Estimates, from a fitted model

ML-estimated lattice constant c [angstroms]
Mn$_{0.576}$S$_{0.064}$Pb$_{0.16}$Bi$_{2.16}$Te$_{4}$ [R$\bar{3}$m, rhombohedral] 44.14
Rb$_{3}$P$_{2}$Au$_{3}$ [R$\bar{3}$m, rhombohedral] 20.63
K$_{5}$AgAs$_{2}$ [P6$_{3}$/mmc, hexagonal] 18.58
SrAlSnH [P3m1] 4.800
BaCo$_{4.43}$Ru$_{1.57}$O$_{11}$ [P6$_{3}$/mmc, hexagonal] 12.89
SrPdC [P6$_{3}$/mmc, hexagonal] 7.30
CrCo$_{4}$ [R$\bar{3}$m, rhombohedral] 6.45
GdCa$_{3}$(OH)$_{6}$Br$_{3}$ [P$\bar{3}$m1, trigonal] 7.09
Ca2CoCl2O2 [I4/mmm] 15.72
K$_{5}$N$_{2}$Rh [P6$_{3}$/mmc, hexagonal] 12.85
In1.9Bi0.1O3 [R-3c] 17.27
Li$_{3}$YV$_{2}$O$_{8}$ [P$\bar{3}$m1, trigonal] 6.27
NaMnAlF6 [P321] 7.02
Os$_{3}$N [P$\bar{6}$m2, hexagonal] 4.361
K2TeC2 [P-3m1] 7.33
Sr12Ga2As7 [P63/m] 9.84
Pr5Mn2B6 [R-3m] 15.83
Pb3YIr2O9 [P63/mmc] 11.37
ZrIr6Pd6 [P6/mmm] 5.73
Ti$_{2.07}$Al$_{2.8111}$Ga$_{0.0869}$Ni$_{1.032}$ [P6$_{3}$/mmc, hexagonal] 8.29
BiFeSeO$_{6}$ [P$\bar{3}$, trigonal] 6.97
Er$_{5}$Zr$_{3}$Mn$_{16}$P$_{12}$ [P$\bar{6}$2m, hexagonal] 4.947
SrLi$_{2}$V$_{2}$FeO$_{8}$ [P$\bar{3}$m1, trigonal] 8.54